Estimates, from a fitted model

# ML-estimated lattice thermal conductivity κ_L [W/(m K)]; ML-estimated highest Γ-point phonon frequency [cm⁻¹]; ML-estimated shear modulus [GPa]
Rb3CuP3 1.0 495 10
Yb0.94Fe3.8Ni0.2Sb12.07 1.2 260 52
CoCu2GeTe4 (I-42m) 4.0 240 22
SiAsTe3 1.0 491 15
Ca2.71Tb1.29Bi3 1.9 188 26
TeS 1.9 316 12
Sr0.2Ca0.8Ni2Sb2 (#139) 2.4 236 33
K2Se2As 0.62 286 9
YbZn2O2 4.1 467 51
Ag3SbP7 1.6 457 33
TaNiAs 5.3 303 71
YbZn2Bi2 2.2 165 19
NbSiFe2 19 339 120
PrPS 4.3 377 46
RuSb2Ge0.57Te0.43 2.0 259 50
DyScAl 4.7 272 35
HoMgBi0.15In0.85 3.1 237 39
Cu0.008Ag0.002Bi2Te2S 0.9 193 19
CuPPd 1.4 365 36
Y2SO 19 415 67
Sr0.94Sb11.5968As0.4832Fe4 (#204) 1.6 248 52
CaNaSb 1.7 214 23
CaMg2P2 5.9 321 43
Eu0.094Yb0.846Fe4Sb12.07 1.2 260 53
Ce0.91Ru3.84Ti0.16Sb11.97 1.7 248 54
Se5Al2Sb6 1.0 300 16
Zn3As1.5N0.5 1.7 481 37
Cs6Eu3Zn6Sb8 0.59 197 13
Na6Ni16As7 2.9 290 36
Ca0.2Ba0.8Al2Sb2 2.4 361 24
TaLaSn 3.7 187 34
Nb0.3Mo0.7B2 (#191) 39 844 190